ML-r2SCAN meta-GGA predicts that Ho₅Sr₂₄(100) (I-43m, no. 217) has a work function φ of 2.6 eV.
ML-r2SCAN meta-GGA predicts that Tb₅Si₃B(11-20) (P6₃/mcm, no. 193) has a work function φ of 3.9 eV.
ML-r2SCAN meta-GGA gives the (201) surface of Ho2Hf2In (P4/mbm) a work function φ of 3.6 eV.
ML-r2SCAN meta-GGA gives MnNi₃Zn₄(100) (Immm, no. 71) a work function φ of 4.5 eV.
ML-r2SCAN meta-GGA predicts that the (211) surface of Ga8In (I4/mmm) has a work function φ of 4.2 eV.
ML-r2SCAN meta-GGA predicts that Ga₃WZn₂(021) (Cmmm, no. 65) has a work function φ of 4.3 eV.
ML-r2SCAN meta-GGA predicts that ScIn₂Ga(103) (P4/mmm, no. 123) has a work function φ of 4.0 eV.
ML-r2SCAN meta-GGA gives Sr₂Sb(101) (I4/mmm, no. 139) a work function φ of 2.3 eV.